Surrogate-model predictions

Task: estimate the surrogate HSE06 result for one N atom in an interstitial position as a nearest neighbour of the Si_O substitutional defect in polar orthorhombic HfO2.
Answer: binding energy of the pair in charge state +1 2.49 eV